Machine-learning estimates, not calculations

1. ferroelectric orthorhombic HfO2, K interstitial next to a Ni interstitial: ML-predicted HSE06 hybrid DFT (remark: shallow levels aren't counted) (3+/2+) CTL above the VBM 2.27 eV
2. beta-Ga2O3 (C2/m), Fe on Ga's site next to interstitial N: surrogate HSE06 hybrid DFT E_bind (energy released on pairing) for Fermi energy at mid-gap 0.11 eV
3. sapphire (Al2O3), Ga on the O site next to a Fe interstitial: ML-estimated HSE06 hybrid DFT E_bind (energy released on pairing) for (Ga_O-Fe_i)⁻ from Ga_O⁻ + Fe_i⁰ 1.24 eV
4. 4H-SiC (No. 186), In on the C site next to a C monovacancy: ML-HSE06 hybrid DFT E_bind (energy released on pairing) for (In_C-V_C)⁺ from In_C⁻ + V_C²⁺ 2.9 eV
5. zinc-blende GaAs, F on the As site next to La on the Ga site: ML-HSE06 hybrid DFT (remark: shallow levels aren't counted) (2+/0) CTL above the VBM 0.61 eV
6. monoclinic ZrO2 (P21/c), Ta on Zr's site next to interstitial Na: ML-estimated HSE06 hybrid DFT E_bind (energy released on pairing) for (Ta_Zr-Na_i)⁺ from Ta_Zr⁰ + Na_i⁺ 0.15 eV